Surrogate-model predictions

| Formula | Space group | System | Method | Result |
|---|---|---|---|---|
| polar orthorhombic HfO2 | - | one Sn atom in place of a host Hf atom as a nearest neighbour of Fe on the Hf sublattice | ML-HSE06 | binding energy of the -2 complex 0.12 eV |
| HfZrO4 | Pc | C_O substitution paired with Sr on the Hf site, an ordered alloy | surrogate HSE06 | stabilization energy of the pair in C_O(0) + Sr_Hf(-2) → C_O–Sr_Hf(-2) 0.5 eV |
| 4H-SiC | - | B on Si's site next to interstitial Ni | ML-predicted HSE06 | binding energy (positive if they attract) (B_Si(0) + Ni_i(+1) → B_Si–Ni_i(+1)) 1.94 eV |
| wurtzite GaN | - | chromium atom at an interstitial site beside a cobalt atom at an interstitial site | surrogate HSE06 | charge-conserving binding energy for Co_i(+1) + Cr_i(0) + e⁻ → Co_i–Cr_i(0) 0.69 eV |